Machine-learning estimates, not calculations

1. cubic Au(111) on an orthorhombic CaAg(001) substrate: surrogate r2SCAN+rVV10 ideal work of separation (W_sep) 2.39 J m⁻²
2. Fm-3m TbAs(100) on Pm-3m RuAl(100): surrogate r2SCAN+rVV10 ideal work of separation (W_sep) 4.04 J m⁻²
3. cubic HfRu(110) on a cubic Na₃OCl(100) substrate: surrogate r2SCAN+rVV10 (remark: this method failed a lab check: work of separation) ideal work of separation (W_sep) 1.63 J m⁻²
4. P4/mmm FePd(101) on I4/mcm V5Si3(110): surrogate r2SCAN+rVV10 ideal work of separation (W_sep) 4.07 J m⁻²
5. monoclinic TaAs₂(10-1) on a cubic YZn(111) substrate: surrogate r2SCAN+rVV10 ideal work of separation (W_sep) 2.71 J m⁻²
6. tetragonal ZrSiO₄(110) on a tetragonal MgH₂(100) substrate: surrogate r2SCAN+rVV10 ideal work of separation (W_sep) 2.1 J m⁻²
7. cubic ScRh₃(111) on a trigonal HfSe₂(0001) substrate: surrogate r2SCAN+rVV10 (remark: this method failed a lab check: work of separation) ideal work of separation (W_sep) 1.46 J m⁻²
8. LiTaO₃(10−10)–Ir(111) interface: surrogate r2SCAN+rVV10 (remark: this method failed a lab check: a work of adhesion's change between two substrates) separation work 1.4 J m⁻²